# Values estimated by a neural network (not simulated directly)

We ran ML-HSE06 + spin-orbit coupling on the In0.625Ga0.375As0.25P0.75–AlP0.0625As0.9375 heterointerface on GaP0.25Sb0.75(110) (remark: this method failed a lab check) and found that its ΔEv (In0.625Ga0.375As0.25P0.75 relative to AlAs0.9375P0.0625) is 0.2 eV.
When non-crystalline Pb32C12H56 (at.%, density 2.000 g/cm³) is calculated with ML-r²SCAN+rVV10 (remark: a learned potential made the glass), the elastic modulus (E) is 44 GPa.
We ran ML-r²SCAN and HSE06 on Be2(AsO4)F [I4/mmm] and found that its optical dielectric constant is 2.6.
When a neutral Fe vacancy in CoFe2Pt3 [Cmmm] (Fe-rich) is calculated with ML-r2SCAN, the ΔEf is 1.4 eV.